# Surrogate-model predictions (not calculations)

Within ML-r2SCAN+rVV10 with HSE06 band edges, a TaS$_2$(0001) contact to Ba$_2$PCl(0001) (remark: this method failed a lab check) is found to have an n-type barrier height of 1.63 eV.
LaScO3/Na0.5Ag0.5TaO3 on SrTiO3(001) was studied in an ML model of a dielectric-dependent hybrid + spin-orbit coupling (remark: this method failed a lab check), where its hole barrier from LaScO$_3$ into Na$_{0.5}$Ag$_{0.5}$TaO$_3$ equals -0.43 eV.